Estimated by a model fitted to DFT

| formula | method | remark | work of separation [J/m²] |
|---|---|---|---|
| P6/mmm YSi2(10-11) on Pm-3m LuMg(100) | ML-estimated r2SCAN+rVV10 | - | 2.5 |
| ZrPtGe (001)/YF$_3$ (101) interface | ML-estimated r2SCAN+rVV10 | this method failed a lab check: work of separation | 0.9 |
| Ac (110)/YGe$_3$ (010) interface | ML-estimated r2SCAN+rVV10 | - | 2.8 |
| WC (10$\bar{1}$0)/Cr$_3$C$_2$ (100) interface | ML-estimated r2SCAN+rVV10 | - | 5.5 |
| Y$_3$Ge$_5$ (001)/BaZnF$_4$ (010) interface | ML-estimated r2SCAN+rVV10 | this method failed a lab check: work of separation | 0.4 |
| LaRh (010)/Sn (110) interface | ML-estimated r2SCAN+rVV10 | - | 2.1 |
| YbHg (100)/ScPd$_3$ (100) interface | ML-estimated r2SCAN+rVV10 | - | 3.2 |
| Cr$_3$Si (100)/TiO (20$\bar{1}$) interface | ML-estimated r2SCAN+rVV10 | - | 3 |
| LaRu$_2$ (110)/Bi$_2$SiO$_5$ (100) interface | ML-estimated r2SCAN+rVV10 | this method failed a lab check: work of separation | 2.7 |
| Cmcm LaRh(010) on Cmcm V2B3(111) | ML-estimated r2SCAN+rVV10 | - | 2.5 |
| I4/mmm SrGa4(103) on Pm-3m ThTe(100) | ML-estimated r2SCAN+rVV10 | - | 2.4 |
| Gd$_3$BiO$_3$ (100)/RuS$_2$ (100) interface | ML-estimated r2SCAN+rVV10 | - | 1.4 |
| P63/mmc Sr(0001) on P63mc MoN(10-11) | ML-estimated r2SCAN+rVV10 | - | 2.3 |
| CoSi$_2$ (111)/NbSi$_2$ (0001) interface | ML-estimated r2SCAN+rVV10 | - | 3 |
| AlTi$_4$N$_3$ (0001)/ZnSb$_2$O$_6$ (100) interface | ML-estimated r2SCAN+rVV10 | this method failed a lab check: work of separation | 5.5 |
| Tc (0001)/tetragonal PbTiO$_3$ (100) interface | ML-estimated r2SCAN+rVV10 | this method failed a lab check: work of separation | 2 |